Properties predicted by machine learning for possibly hypothetical materials.

[ML-r2SCAN+rVV10] hexagonal Ru(101̄0)/rhombohedral B₆As(101̄1) interface (remark: this method failed a lab check): work of separation = 4.0 J/m²
[ML-r2SCAN and r2SCAN+rVV10] Sr₂BaI₂BrF₃ [P4/nmm, #129]: electronic permittivity = 3.2
[ML-r2SCAN+rVV10] NO₂F [Fdd2, #43]: hole mass = 16 m_e
[ML-r2SCAN+rVV10 with HSE06 band edges] C₁₂N₂F₁₀ [C2/c, #15], O at the F position (remark: further charges may be stable): transition level above valence band (+1/0) = 0.1 eV